Surrogate-model predictions

Crystal	Method	Work of separation [J/m²]
cubic LaCd(110) on a monoclinic Sr<sub>2</sub>Ru<sub>3</sub>O<sub>10</sub>(10-1) substrate	estimated r2SCAN+rVV10	4.75
half-Heusler HoNiSb(110) on an orthorhombic YF<sub>3</sub>(010) substrate	estimated r2SCAN+rVV10	0.8
hexagonal TaSi<sub>2</sub>(10-11) on an AlB2-type ThNi<sub>2</sub>(10-11) substrate	estimated r2SCAN+rVV10	3.45
tetragonal GeO<sub>2</sub>(101) on a cubic SrS(100) substrate	estimated r2SCAN+rVV10	1